Estimates for ideal, clean interfaces

Calculations on Pm-3m HfRu(110) on Pm-3m TmTl(111) with ML-predicted r²SCAN+rVV10 yield a work of interfacial separation of 2.81 J/m².
Calculations on a tetragonal SrGa₄(112)/monoclinic Al₂O₃(100) junction with ML-predicted r²SCAN+rVV10 (remark: this method failed a lab check: work of separation) yield a work of interfacial separation of 0.47 J/m².